Estimated by a model fitted to DFT

Within ML-estimated r2SCAN+rVV10, Pnma Ca2Sn(100) on P2/c InTaO4(010) is found to have a work of separation W$_{sep}$ of 1.6 J/m2.
Within ML-estimated r2SCAN+rVV10, Cu$_2$WS$_4$(001) grown on ThO$_2$(110) is found to have a work of separation W$_{sep}$ of 0.56 J/m2.
Within ML-estimated r2SCAN+rVV10, TiRu(100) grown on Ti$_4$O$_5$(001) is found to have a work of separation W$_{sep}$ of 3.48 J/m2.
Within ML-estimated r2SCAN+rVV10, Sm(0001) grown on YH$_2$(110) is found to have a work of separation W$_{sep}$ of 1.77 J/m2.
Within ML-estimated r2SCAN+rVV10, I-42m Cu2CdGeSe4(001) on P63/mmc InGaO3(11-20) is found to have a work of separation W$_{sep}$ of 0.75 J/m2.
Within ML-estimated r2SCAN+rVV10, Cu(001) on top of Al-terminated Nb$_2$AlC(0001) (remark: this method has passed no lab check, and failed one on pairs that react) is found to have a work of separation W$_{sep}$ of 3.66 J/m2.
Within ML-estimated r2SCAN+rVV10, NiSi$_2$(110) grown on Sc$_2$Se$_3$(001) (remark: this method failed a lab check: work of separation) is found to have a work of separation W$_{sep}$ of 0.85 J/m2.
Within ML-estimated r2SCAN+rVV10, ZrW$_2$(111) grown on bcc W(100) is found to have a work of separation W$_{sep}$ of 5.71 J/m2.
YGe$_3$(001) grown on CaS(100) was studied in ML-estimated r2SCAN+rVV10 (remark: this method failed a lab check: work of separation), where its work of separation W$_{sep}$ equals 0.65 J/m2.
Within ML-estimated r2SCAN+rVV10, Pnma Ir2Si(100) on Fm-3m Ir(100) is found to have a work of separation W$_{sep}$ of 5.24 J/m2.
HfN(100) grown on CoF$_2$(100) was studied in ML-estimated r2SCAN+rVV10 (remark: this method failed a lab check: work of separation), where its work of separation W$_{sep}$ equals 2.44 J/m2.
P42/mnm MgTa2O6(100) on P42/mnm TiO2(100) was studied in ML-estimated r2SCAN+rVV10, where its work of separation W$_{sep}$ equals 2.69 J/m2.
Within ML-estimated r2SCAN+rVV10, TiC(100) grown on Sr$_3$As$_4$(010) (remark: this method failed a lab check: work of separation) is found to have a work of separation W$_{sep}$ of 0.84 J/m2.
I4/mmm Rb2HgO2(110) on I4/mcm BaTe2(100) was studied in ML-estimated r2SCAN+rVV10, where its work of separation W$_{sep}$ equals 0.39 J/m2.
Within ML-estimated r2SCAN+rVV10, Li$_2$S(110) grown on Si(100) is found to have a work of separation W$_{sep}$ of 1.26 J/m2.
Within ML-estimated r2SCAN+rVV10, FePt(001) grown on SrSb$_2$O$_6$(10$\bar{1}$2) (remark: this method failed a lab check: work of separation) is found to have a work of separation W$_{sep}$ of 2.12 J/m2.
Fe$_4$N(110) grown on Bi$_2$MgO$_6$(101) was studied in ML-estimated r2SCAN+rVV10 (remark: this method failed a lab check: work of separation), where its work of separation W$_{sep}$ equals 4.97 J/m2.
HfRu(110) grown on Au(100) was studied in ML-estimated r2SCAN+rVV10, where its work of separation W$_{sep}$ equals 3.69 J/m2.
Within ML-estimated r2SCAN+rVV10, La(111) on top of Ta$_2$O$_5$(111) (remark: this method failed a lab check: a work of adhesion's change between two substrates) is found to have a work of separation W$_{sep}$ of 2.04 J/m2.
NdTe(100) grown on PbSe(100) was studied in ML-estimated r2SCAN+rVV10 (remark: this method failed a lab check: work of separation), where its work of separation W$_{sep}$ equals 0.95 J/m2.
Within ML-estimated r2SCAN+rVV10, TaMoN(001) grown on Sm(0001) is found to have a work of separation W$_{sep}$ of 2.39 J/m2.
Within ML-estimated r2SCAN+rVV10, GaSe(0001) (P6$_3$/mmc) grown on Cs$_2$HgO$_2$(101) is found to have a work of separation W$_{sep}$ of 0.16 J/m2.
La(111) on top of corundum-type Ga$_2$O$_3$(0001) was studied in ML-estimated r2SCAN+rVV10 (remark: this method failed a lab check: a work of adhesion's change between two substrates), where its work of separation W$_{sep}$ equals 2.52 J/m2.
Co$_2$AlSi$_2$(0001) grown on BaSi$_2$O$_5$(100) was studied in ML-estimated r2SCAN+rVV10 (remark: this method failed a lab check: work of separation), where its work of separation W$_{sep}$ equals 0.29 J/m2.